Estimated by a model fitted to DFT

- silicon-I, Au(Si)–N(i) complex: ML-estimated DFT-HSE06 (remark: shallow levels aren't counted) charge-state transition level (+1/0) referenced to the VBM 0.13 eV
- β-silicon nitride, Ag(Si)–Mg(Si) complex: ML-DFT-HSE06 (remark: shallow levels aren't counted) charge-state transition level (0/−1) referenced to the VBM 0.96 eV
- corundum aluminium oxide, migration of the tungsten interstitial, q = +4: surrogate DFT-r2SCAN migration barrier 3.8 eV
- ZrO2 (space group P42/nmc), Sb migration by the interstitial mechanism, tetragonal, charge +5: estimated DFT-HSE06 migration barrier 2.98 eV
- bulk 2H-tungsten diselenide, migration of the iron interstitial, q = +3: estimated DFT-HSE06 migration barrier 1.12 eV
- wurtzite zinc(II) oxide, complex formed by lithium at an interstitial site and vanadium at an interstitial site: ML-estimated DFT-HSE06 pairing energy (isolated defects minus complex) for neutral pair from neutral constituents -0.29 eV
- hexagonal gallium(III) nitride, C(Ga)–Na(i) complex: ML-DFT-HSE06 pairing energy (isolated defects minus complex) for neutral pair from neutral constituents 0.99 eV
- tetragonal strontium titanium oxide (space group I4/mcm, #140), Sb(Sr)–C(i) complex: surrogate DFT-HSE06 pairing energy (isolated defects minus complex) for Sb(Sr)⁺¹ + C(i)⁺² -> (Sb(Sr)–C(i))⁺³ 1.15 eV